Task: estimate the ML-HSE06+SOC result for In0.8125Al0.1875As0.625P0.375/In0.25Ga0.75P on InP(001) (remark: this method failed a lab check).
Answer: hole barrier from the first layer into the second -0.07 eV

Task: estimate the ML-HSE06+SOC result for the junction between InP0.6875As0.3125 and AlSb0.4375As0.5625, strained to GaSb (001) (remark: this method failed a lab check).
Answer: hole barrier from the first layer into the second -0.17 eV

Q: What does ML-HSE06+SOC give for the junction between In0.5Al0.0625Ga0.4375As and CdS, strained to InP (001) (remark: this method failed a lab check)?
A: The hole barrier from the first layer into the second is 1.34 eV.

Task: estimate the ML-HSE06+SOC result for In0.5Al0.5As/GaAs0.6875P0.3125 on GaAs(001) (remark: this method failed a lab check).
Answer: hole barrier from the first layer into the second -0.03 eV

Task: estimate the ML-HSE06+SOC result for the junction between MgTe0.3125Se0.6875 and InAs, strained to ZnTe (001) (remark: this method failed a lab check).
Answer: hole barrier from the first layer into the second -1.09 eV

Task: estimate the ML-HSE06+SOC result for the junction between Al0.0625Ga0.9375As0.5625Sb0.4375 and In0.875Ga0.125As0.875Sb0.125, strained to GaSb (001) (remark: this method failed a lab check).
Answer: hole barrier from the first layer into the second 0.30 eV

Task: estimate the ML-HSE06+SOC result for the junction between Al0.5In0.5Sb and In0.1875Al0.8125As0.8125Sb0.1875, strained to In0.75Ga0.25As (110) (remark: this method failed a lab check).
Answer: hole barrier from the first layer into the second 0.90 eV

Task: estimate the ML-HSE06+SOC result for the junction between AlP0.1875As0.8125 and GaSb0.3125As0.6875, strained to GaAs (001) (remark: this method failed a lab check).
Answer: hole barrier from the first layer into the second -1.16 eV

Task: estimate the ML-HSE06+SOC result for the junction between Al0.75In0.25As and In0.1875Al0.0625Ga0.75As0.5Sb0.5, strained to Al0.25Ga0.75P (110) (remark: this method failed a lab check).
Answer: hole barrier from the first layer into the second -1.03 eV

Q: What does ML-HSE06+SOC give for the junction between In0.625Al0.3125Ga0.0625As and InP0.5625As0.4375, strained to GaAs (001) (remark: this method failed a lab check)?
A: The hole barrier from the first layer into the second is 0.05 eV.

Q: What does ML-HSE06+SOC give for ZnS0.3125Te0.6875/In0.375Al0.625P on GaAs(001) (remark: this method failed a lab check)?
A: The hole barrier from the first layer into the second is 0.75 eV.

Task: estimate the ML-HSE06+SOC result for the junction between GaP0.875As0.125 and In0.3125Al0.375Ga0.3125P, strained to GaAs (001) (remark: this method failed a lab check).
Answer: hole barrier from the first layer into the second 0.38 eV